Machine-learning estimates for known or invented materials:

ML-r²SCAN run on CaNb2Ru3 in P4/mmm finished: Im ε_inter at ħω = 5 eV = 12.4